- dicobalt silicide (100)/potassium magnesium fluoride (100) stack, fit 3: ML-r2SCAN+rVV10 (remark: this method failed a lab check) work per unit area to separate the interface into two free surfaces 1.01 J/m2
- P63/mmc Ti(0001) on Pnma GeS(100): ML-r2SCAN+rVV10 (remark: this method failed a lab check) work per unit area to separate the interface into two free surfaces 3.13 J/m2